Machine-learning estimates, not calculations

α-Al2O3, nearest-neighbour configuration of substitutional Ti on the Al site and the Mn-on-Al substitution; ML-estimated HSE06 (remark: shallow levels aren't counted); depth of the +2/+1 level below the CBM 6.44 eV
alpha-quartz SiO2 in P3221, As on Si's site next to Nb on Si's site; ML-predicted HSE06 (remark: shallow levels aren't counted); distance of the +2/0 level below the conduction band 4.88 eV